# Predictions of a model fitted to DFT for materials that may not exist

1. (11-22) hexagonal CsBaAs surface (P-6m2): ML-r²SCAN+rVV10 surface energy σ 0.4 J m-2
2. Ni2Ga3 on Si(001), with segregated B: ML-r²SCAN with HSE06 band edges (remark: this method failed a lab check) electron injection barrier 0.6 eV
3. NaSrHg (P4/nmm), (111) surface: ML-r²SCAN WF 2.5 eV
4. (100) tetragonal CaAu₂Sn₂ surface (P4/nmm): ML-r²SCAN WF 4.2 eV